Approximate values from a learned model

Calculations on a-GeSiTeSe (atomic ratio Ge:Si:Te:Se = 36:20:13:31) with ML-r2SCAN+D3 (remark: a learned potential made the glass) yield a formation energy of 0.0 eV per atom.
Calculations on a-Si–Sc–O (31.4 at.% Si, 2.4 at.% Sc and 66.3 at.% O) with ML-DFT-r2SCAN (remark: a learned potential made the glass) yield a formation energy of -3.0 eV per atom.
Calculations on a-Y–Ge–O (30.8 at.% Y, 7.7 at.% Ge and 61.5 at.% O) with ML-DFT-r2SCAN (remark: a learned potential made the glass) yield a formation energy of -3.3 eV per atom.
With ML-r2SCAN+D3, we obtain for a-GaAsSeS (atomic ratio Ga:As:Se:S = 13:9:51:27) (remark: a learned potential made the glass) a formation energy of -0.2 eV per atom.
With ML-r2SCAN+D3, we obtain for a-GaGeSiSe (atomic ratio Ga:Ge:Si:Se = 2:10:8:80) (remark: a learned potential made the glass) a formation energy of -0.1 eV per atom.
With ML-DFT-r2SCAN, we obtain for amorphous Si56Al40Y4 oxynitride with 20% N (remark: a learned potential made the glass) a formation energy of -2.6 eV per atom.
With ML-r2SCAN+D3, we obtain for amorphous Ge19Ga7As5S28Te41 (remark: a learned potential made the glass) a formation energy of -0.1 eV per atom.
Calculations on amorphous V66Si22La12 oxide with ML-DFT-r2SCAN (remark: a learned potential made the glass) yield a formation energy of -2.7 eV per atom.
Calculations on a-GaGeSbSe (atomic ratio Ga:Ge:Sb:Se = 18:41:15:26) with ML-r2SCAN+D3 (remark: a learned potential made the glass) yield a formation energy of -0.2 eV per atom.
With ML-DFT-r2SCAN, we obtain for amorphous Mg52Si19Al15Ta14 oxide (remark: a learned potential made the glass) a formation energy of -3.0 eV per atom.
With ML-r2SCAN+D3, we obtain for amorphous Ge13Se87 (remark: a learned potential made the glass) a formation energy of 0.0 eV per atom.
Calculations on amorphous Y52Si40V8 oxide with ML-DFT-r2SCAN (remark: a learned potential made the glass) yield a formation energy of -3.4 eV per atom.
With ML-r2SCAN+D3, we obtain for a-AsSbS (atomic ratio As:Sb:S = 29:16:55) (remark: a learned potential made the glass) a formation energy of -0.1 eV per atom.
With ML-r2SCAN+D3, we obtain for a-AsTeS (atomic ratio As:Te:S = 20:28:52) (remark: a learned potential made the glass) a formation energy of 0.0 eV per atom.
With ML-DFT-r2SCAN, we obtain for a-Si–Ti–O (26.3 at.% Si, 7 at.% Ti and 66.7 at.% O) (remark: a learned potential made the glass) a formation energy of -2.9 eV per atom.
Calculations on amorphous As48Si9Se33Te10 with ML-r2SCAN+D3 (remark: a learned potential made the glass) yield a formation energy of 0.0 eV per atom.
With ML-DFT-r2SCAN, we obtain for a-Si–Ta–O–N (31.8 at.% Si, 4.8 at.% Ta, 39.3 at.% O and 24.1 at.% N) (remark: a learned potential made the glass) a formation energy of -2.1 eV per atom.
Calculations on a-Si–Ta–Mg–O–N (18.2 at.% Si, 15.1 at.% Ta, 1 at.% Mg, 46.6 at.% O and 19 at.% N) with ML-DFT-r2SCAN (remark: a learned potential made the glass) yield a formation energy of -2.3 eV per atom.
With ML-r2SCAN+D3, we obtain for amorphous Ga18Si12S70 (remark: a learned potential made the glass) a formation energy of -0.5 eV per atom.
Calculations on a-GeSiSbS (atomic ratio Ge:Si:Sb:S = 27:8:8:57) with ML-r2SCAN+D3 (remark: a learned potential made the glass) yield a formation energy of -0.3 eV per atom.
Calculations on glassy silicon-antimony-tellurium (11 at.% Si, 9 at.% Sb and 80 at.% Te) with ML-r2SCAN+D3 (remark: a learned potential made the glass) yield a formation energy of 0.1 eV per atom.
With ML-r2SCAN+D3, we obtain for a-SiSbTeSe (atomic ratio Si:Sb:Te:Se = 11:34:33:22) (remark: a learned potential made the glass) a formation energy of -0.1 eV per atom.
With ML-DFT-r2SCAN, we obtain for amorphous As39Al37La24 oxynitride with 18% N (remark: a learned potential made the glass) a formation energy of -2.5 eV per atom.
With ML-r2SCAN+D3, we obtain for a-AsSb (atomic ratio As:Sb = 82:18) (remark: a learned potential made the glass) a formation energy of 0.0 eV per atom.
With ML-r2SCAN+D3, we obtain for a-GaSiTeS (atomic ratio Ga:Si:Te:S = 26:18:13:43) (remark: a learned potential made the glass) a formation energy of -0.5 eV per atom.
Calculations on a-GeSiSe (atomic ratio Ge:Si:Se = 24:23:53) with ML-r2SCAN+D3 (remark: a learned potential made the glass) yield a formation energy of -0.2 eV per atom.
Calculations on a-SbSe (atomic ratio Sb:Se = 36:64) with ML-r2SCAN+D3 (remark: a learned potential made the glass) yield a formation energy of -0.2 eV per atom.
With ML-DFT-r2SCAN, we obtain for amorphous Si72Sc28 oxynitride with 13% N (remark: a learned potential made the glass) a formation energy of -2.8 eV per atom.
With ML-DFT-r2SCAN, we obtain for a-Ta–Sr–O (23.8 at.% Ta, 8.4 at.% Sr and 67.8 at.% O) (remark: a learned potential made the glass) a formation energy of -3.0 eV per atom.
Calculations on amorphous Al60Te29Sc11 oxide with ML-DFT-r2SCAN (remark: a learned potential made the glass) yield a formation energy of -2.6 eV per atom.
Calculations on a-GaGeSiTeSe (atomic ratio Ga:Ge:Si:Te:Se = 15:25:18:36:6) with ML-r2SCAN+D3 (remark: a learned potential made the glass) yield a formation energy of -0.1 eV per atom.
Calculations on a-Si–Ta–Sc–O (20.1 at.% Si, 8.8 at.% Ta, 3.6 at.% Sc and 67.5 at.% O) with ML-DFT-r2SCAN (remark: a learned potential made the glass) yield a formation energy of -3.0 eV per atom.